A fitted model's guesses (not calculations):

When Cmcm Ca3VN3(100) on P63/mmc MoS2(0001) is calculated with ML-r2SCAN+rVV10 with HSE06 band edges, the valence band step from MoS<sub>2</sub> to Ca<sub>3</sub>VN<sub>3</sub> is 0.6 eV.